Predictions of a model fitted to DFT for known or invented materials

[ML-r²SCAN with HSE06 band edges] NdAsO₄ in I4₁/amd, No. 141, F_O defect, at the allowed chemical potentials that minimize its formation energy (remark: further charges may be stable): formation energy (E_F = E_g/2) = 1.2 eV
[an ML model of the study of a defect (r²SCAN, against HSE06's band edges, with one trapped carrier's self-interaction removed)] Mg5Ta4O15 in P1, Pb on Mg's site (remark: further charges may be stable): ΔH_f of the defect at E_F = E_VBM + E_g/2 in its most favorable growth limit = 1.0 eV
[ML-r²SCAN with HSE06 band edges] Na₃BP₂ in P2₁/c, No. 14, Si_B defect, at the allowed chemical potentials that minimize its formation energy (remark: further charges may be stable): formation energy (E_F = E_g/2) = 1.8 eV
[ML-r²SCAN with HSE06 band edges] Cs2NaScF6 in Fm-3m, Mg on Na's site, in the growth that favours it most (remark: further charges may be stable): formation energy (E_F = E_g/2) = -1.8 eV